Predictions of a model fitted to DFT (not simulated directly):

We ran ML-r²SCAN with HSE06 band edges on Mn on In's site in In2O3 [Pbcn] (remark: further charges may be stable) and found that its transition level above valence band (+1/0) is 1.83 eV.
When interstitial O in SrSiO3 [P-1] is calculated with ML-DD-RSH-CAM (remark: further charges may be stable), the transition level above valence band (+1/0) is 2.40 eV.
When the N self-interstitial in Ti2ON2 [P1] is calculated with ML-r²SCAN with HSE06 band edges (remark: further charges may be stable), the transition level above valence band (+1/0) is 1.31 eV.
We ran ML-r²SCAN+rVV10 with HSE06 band edges on F on the Te site in CsNaTe [P4/nmm] (remark: further charges may be stable) and found that its transition level above valence band (+1/0) is 2.18 eV.
When a vacancy on the N sublattice in CaGeN2 [Pbca] is calculated with ML-DD-RSH-CAM (remark: further charges may be stable), the transition level above valence band (+1/0) is 3.04 eV.
We ran ML-HSE on Pm on the Sr site in SrAu2O4 [I4_1/a] (remark: further charges may be stable; 4f levels left out) and found that its transition level above valence band (+1/0) is 2.72 eV.
When Cl on the S site in CaCu2S2 [P-3m1] is calculated with ML-HSE (remark: further charges may be stable), the transition level above valence band (+1/0) is 2.39 eV.
When In on Se's site in Li4PaSe4 [C2/m] is calculated with ML-r²SCAN+rVV10 with HSE06 band edges (remark: further charges may be stable), the transition level above valence band (+1/0) is 1.04 eV.
When a vacancy on the N sublattice in InAl7N8 [Cm] is calculated with ML-HSE (remark: further charges may be stable), the transition level above valence band (+1/0) is 3.85 eV.
We ran ML-HSE on Ga on Zn's site in NaZn3GaO5 [P1] (remark: further charges may be stable) and found that its transition level above valence band (+1/0) is 3.04 eV.
When a vacancy on the O sublattice in Na14Mg2O9 [P-3] is calculated with ML-DD-RSH-CAM (remark: further charges may be stable), the transition level above valence band (+1/0) is 4.69 eV.
We ran ML-r²SCAN with HSE06 band edges on a vacancy on the Cd sublattice in KCd4P3 [R-3m] (remark: further charges may be stable) and found that its transition level above valence band (+1/0) is 0.20 eV.
When the Se self-interstitial in MgMn5BeCdSe8 [P31m] is calculated with ML-r²SCAN+rVV10 with HSE06 band edges (remark: further charges may be stable), the transition level above valence band (+1/0) is 0.45 eV.
We ran ML-r²SCAN+rVV10 with HSE06 band edges on Fe on the Zn site in Zn4TeSe3 [Pmm2] (remark: further charges may be stable) and found that its transition level above valence band (+1/0) is 0.33 eV.
We ran ML-DD-RSH-CAM on H at an interstitial site in In4As3P [P-43m] (remark: further charges may be stable) and found that its transition level above valence band (+1/0) is 0.71 eV.
We ran ML-HSE on I on Te's site in InGeTe3 [R-3] (remark: further charges may be stable) and found that its transition level above valence band (+1/0) is 1.13 eV.
We ran ML-HSE on the Ru self-interstitial in RuAlN2 [Pna2_1] (remark: further charges may be stable) and found that its transition level above valence band (+1/0) is 0.96 eV.
We ran ML-DD-RSH-CAM on Sm on the K site in antifluorite dipotassium telluride (remark: further charges may be stable; 4f levels left out) and found that its transition level above valence band (+1/0) is 3.90 eV.
We ran ML-HSE on Mg on Ti's site in Li2TiO3 [Cmcm] (remark: further charges may be stable) and found that its transition level above valence band (+1/0) is 0.93 eV.
When Te on As's site in BeAs2 [I4122] is calculated with ML-HSE (remark: further charges may be stable), the transition level above valence band (+1/0) is 1.22 eV.
When a vacancy on the vanadium sublattice in Na3VOS3 [Pnma] is calculated with ML-HSE (remark: further charges may be stable), the transition level above valence band (+1/0) is 2.08 eV.
When Zr on Rb's site in Rb2ZrTeS2 [Imm2] is calculated with ML-HSE (remark: further charges may be stable), the transition level above valence band (+1/0) is 1.85 eV.
When Cl on the Se site in BaB2Se6 [Cmce] is calculated with ML-HSE (remark: further charges may be stable), the transition level above valence band (+1/0) is 0.99 eV.
We ran ML-DD-RSH-CAM on a vacancy on the O sublattice in CaIn2O4 (calcium indium oxide) [Cmcm] (remark: further charges may be stable) and found that its transition level above valence band (+1/0) is 3.81 eV.
We ran ML-HSE on In on the Cd site in Cd4SeS3 [R3m] (remark: further charges may be stable) and found that its transition level above valence band (+1/0) is 1.70 eV.
We ran ML-HSE on a Te antisite on the Zn site in Be4ZnTe5 [R3m] (remark: further charges may be stable) and found that its transition level above valence band (+1/0) is 0.43 eV.
We ran ML-r²SCAN with HSE06 band edges on Te on Bi's site in Ca2BiVO6 [Cmc21] (remark: further charges may be stable) and found that its transition level above valence band (+1/0) is 2.83 eV.
We ran ML-HSE on Ru on the F site in BaIn2HfF8 [P2/m] (remark: further charges may be stable) and found that its transition level above valence band (+1/0) is 0.94 eV.
When H at an interstitial site in alpha-zirconium tungstate is calculated with ML-DD-RSH-CAM (remark: further charges may be stable), the transition level above valence band (+1/0) is 5.08 eV.
We ran ML-HSE on the Cu self-interstitial in CaAgCuF6 [C2] (remark: further charges may be stable) and found that its transition level above valence band (+1/0) is 1.95 eV.
We ran ML-r²SCAN with HSE06 band edges on the O self-interstitial in Ca11Al14O32 [C2] (remark: further charges may be stable) and found that its transition level above valence band (+1/0) is 0.52 eV.
When Br on Se's site in PrSeF [P4/nmm] is calculated with ML-r²SCAN with HSE06 band edges (remark: further charges may be stable; 4f levels left out), the transition level above valence band (+1/0) is 1.88 eV.